Crystal, Symmetry, Theory, Result
orthorhombic Rh4Ga3, Pnma, "ML-r2SCAN, quasi-harmonic to first order", average linear CTE at room temperature (r2SCAN) 10.0 ppm/K
rhombohedral Ta7Ti21In2Co7C13, R-3m, ML-DFT-r2SCAN, average linear thermal expansion coefficient at room temperature 6.4 ppm/K
triclinic Al2MoO6, P1, ML-DFT-r2SCAN, average linear thermal expansion coefficient at room temperature 6.9 ppm/K
CaFeO2, P63/mmc, ML-r2SCAN+U, average linear thermal expansion coefficient at room temperature 11.8 ppm/K